Surrogate-model predictions

TaB2(10-11) [P6/mmm]/B6P(10-11) [R-3m]; ML-r2SCAN+rVV10 (remark: this method failed a lab check: work of separation); W_sep 2.47 J/m^2
film of Mg(0001) on B-terminated ScB2(0001); ML-r2SCAN+rVV10 (remark: this method has passed no lab check, and failed one on pairs that react); W_sep 4.07 J/m^2
Mo3Ga(110) [Pm-3n]/NiAl(111) [Pm-3m]; ML-r2SCAN+rVV10; W_sep 4.52 J/m^2
MoC(11-20) [P-6m2]/LaOBr(001) [P4/nmm]; ML-r2SCAN+rVV10 (remark: this method failed a lab check: work of separation); W_sep 0.49 J/m^2
Nb2GaC(10-10) [P63/mmc]/Nb2B3(010) [Cmcm]; ML-r2SCAN+rVV10; W_sep 3.93 J/m^2
SrCaSi(100) [Pnma]/ZnTiO3(0001) [R-3]; ML-r2SCAN+rVV10; W_sep 2.2 J/m^2
film of Y(0001) on α-cristobalite-type SiO2(111); ML-r2SCAN+rVV10 (remark: this method failed a lab check: a work of adhesion's change between two substrates); W_sep 2.09 J/m^2
Pt(100) [Fm-3m]/ZnIn2Se4(001) [I-4]; ML-r2SCAN+rVV10 (remark: this method failed a lab check: work of separation); W_sep 1.98 J/m^2
film of Ti(0001) on MoB2(10−14); ML-r2SCAN+rVV10 (remark: this method has passed no lab check, and failed one on pairs that react); W_sep 5.36 J/m^2
TiRe(100) [Pm-3m]/LaYO3(100) [Pnma]; ML-r2SCAN+rVV10 (remark: this method failed a lab check: work of separation); W_sep 1.97 J/m^2
FeAs2(010) [Pnnm]/ZnO(11-20) [P63mc]; ML-r2SCAN+rVV10; W_sep 1.01 J/m^2
TaNi3(001) [Pmmn]/La2BiO2(101) [I4/mmm]; ML-r2SCAN+rVV10; W_sep 2.02 J/m^2
Co(10-10) [P63/mmc]/Sr2NBr(10-14) [R-3m]; ML-r2SCAN+rVV10 (remark: this method failed a lab check: work of separation); W_sep 1.59 J/m^2
film of Ti(0001) on MgF2(100); ML-r2SCAN+rVV10 (remark: this method failed a lab check: a work of adhesion's change between two substrates); W_sep 0.98 J/m^2
Pm-3m Ni3Ge(111) on I4/mmm Hf3Te2(001); ML-r2SCAN+rVV10; W_sep 0.96 J/m^2
YPd3(111) [Pm-3m]/Ti5Al2C3(0001) [R-3m]; ML-r2SCAN+rVV10; W_sep 3.91 J/m^2